Values estimated by a neural network for real and hypothetical materials:

crystal & symmetry & system & functional & remark & ΔEf of the defect at midgap under optimal growth conditions for its formation [eV] \\
\hline
Sr3ZrSe5 & C2/c, monoclinic & interstitial cobalt atom & an ML model of the study of a defect (r²SCAN, against HSE06's band edges) & further charges may be stable & 0.79 \\